# Output of a DFT surrogate

We ran ML-r2SCAN+rVV10 on Hg4BeS5 (I-4m2) and found that its bulk modulus is 66 GPa.
We ran ML-r2SCAN+U and HSE06 on Mo3Fe2HfCl2O12 (P-1) and found that its static permittivity is 9.6.
We ran ML-r2SCAN on Lu2MnSc2 (Immm) and found that its estimated band gap is 0.00 eV.
When the (0001) facet of intermetallic Mg7In12Ga (R-3) is calculated with ML-r2SCAN, the work function is 3.88 eV.
When ZnInVF6 (zinc indium vanadium fluoride) (C2) is calculated with ML-r2SCAN+U, the shear modulus is 11.7 GPa.
When Si(001) covered by NiP3, with Se segregation is calculated with ML-r2SCAN with HSE06 band edges (remark: this method failed a lab check), the electron barrier is 0.15 eV.
When the (0001) facet of intermetallic Zn4Ga9Ni5Pd6 (P-3) is calculated with ML-r2SCAN, the adsorption energy of Cl by r2SCAN is -0.99 eV.
We ran ML-HSE06 on F at the O position (F_{O}) in BaNiO2 (barium nickel oxide) (Cmcm) (remark: further charges may be stable) and found that its transition level above valence band (+1/0) is 1.16 eV.
We ran ML-r2SCAN+rVV10 on RuSb2(110) (Pnnm) covered by Ca2AsI(10-14) (R-3m) (remark: this method failed a lab check) and found that its work of separation is 0.69 J/m².
When amorphous Si0.7P0.3O2.15 on SiGe3 is calculated with ML-r2SCAN with hybrid band edges (remark: a learned potential made the glass; this method failed a lab check), the electron barrier is 3.99 eV.
When W(110) in contact with TaN-terminated Ta2N(10−11) is calculated with ML-r2SCAN+rVV10 (remark: this method failed a lab check), the work of separation is 3.93 J/m².
We ran ML-r2SCAN on Lu6Hf3N10 (lutetium hafnium nitride) (Cmc21) and found that its bulk modulus is 185 GPa.
We ran ML-r2SCAN+rVV10 with HSE06 band edges on the Ti(0001)/1L-MoS2 contact (remark: this method failed a lab check) and found that its electron barrier is 0.88 eV.
When Al at the Mg position (Al_{Mg}) in MgF2 (magnesium fluoride) (P42/mnm) is calculated with ML-HSE06 (remark: further charges may be stable), the transition level above valence band (0/-1) is 8.75 eV.
We ran ML-r2SCAN with hybrid band edges on an Y0.7Si0.3O1.65/4H-SiC gate stack (remark: a learned potential made the glass; this method failed a lab check) and found that its electron barrier is 1.03 eV.
We ran ML-r2SCAN+rVV10 on amorphous Hf57La38Al5 oxynitride with 11% N (remark: a learned potential made the glass) and found that its formation energy is -3.49 eV/atom.